formula; symmetry; functional; elastic constant (C13) [GPa]
PH₄Be₂(BO₃)F₂; R3, #146; ML-r2SCAN+rVV10 and r2SCAN; 10
Cu2BeO2; I4/mmm; ML-r²SCAN; 89
Ni₂Rh₄Sn₂B (nickel rhodium tin boride); I4/mmm, #139; ML-r²SCAN; 159
YNi₃P (yttrium nickel phosphide); I4mm, #107; ML-r²SCAN; 125
intermetallic PrIr₃Be₂; P6/mmm, #191; ML-r²SCAN; 138
intermetallic YNiZn; Pnma, #62; ML-r²SCAN; 77
Y₂PdCu₃P₄ (yttrium palladium copper phosphide); P-4m2, #115; ML-r²SCAN; 101
Al₂Ag₂Sb₄Pd₃Pt₃; R-3m, #166; ML-r²SCAN; 89
intermetallic Ti₄Mn₆CoRh; P4/nmm, #129; ML-r²SCAN; 68
Ac4Hf8Ga2B6N7; R-3m; ML-r²SCAN; 80
TlGd(CO₃)₂; C2/c, #15; ML-r²SCAN; 44
Y₂WMnSi₂C; Cm, #8; ML-r²SCAN; 65
Ca₄InGeP₂; P-42m, #111; ML-r²SCAN; 25
MnCuZnP2; P42/nmc; ML-r2SCAN+rVV10; 51
Ti₂CuSi₂ (titanium copper silicide); P4/mbm, #127; ML-r²SCAN; 108
HfZr3In2Fe12Co5; Cmcm; ML-r²SCAN; 99
intermetallic Ru₂OsAl₃; Cmmm, #65; ML-r²SCAN; 154
intermetallic TaAgAl₃; Cmcm, #63; ML-r²SCAN; 87
intermetallic Mg₃HfCu₈; P3m1, #156; ML-r²SCAN; 76
PrGa₉Ni₂B₄Ru₄; Pm, #6; ML-r²SCAN; 99
Ca₂Ir₄GeAg₃; P-4m2, #115; ML-r²SCAN; 107
MgCa₄Se₅ (magnesium calcium selenide); R-3m, #166; ML-r2SCAN+rVV10; 32
Pd2IrSb4; I4/mmm; ML-r²SCAN; 84
Ni3Ga2Ge; Pmma; ML-r²SCAN; 103
intermetallic Ag₂CuZn₃; P4/mmm, #123; ML-r²SCAN; 111
BaYPdSe₃ (barium yttrium palladium selenide); Pnma, #62; ML-r2SCAN+rVV10; 36
Mg₃ScN₃ (magnesium scandium nitride); P6₃/mmc, #194; ML-r²SCAN; 61
RbGaGe2O6; Pc; ML-r²SCAN; 20
SrYGe₄N₇; P6₃mc, #186; ML-r²SCAN; 91
Hf₈Ti₂Zn₁₂Ag₂Ir; P2₁/m, #11; ML-r²SCAN; 84
Ni₅Te₇ (nickel telluride); C2/m, #12; ML-r²SCAN; 45
AlRh₃O₆ (aluminum rhodium oxide); P3m1, #156; ML-r²SCAN; 156